Q: What does ML-r2SCAN meta-GGA give for monoclinic Ta12MnRuPt5F5 (space group Pm)?
A: The luminous transmittance of a 10 nm thick film is 22 %.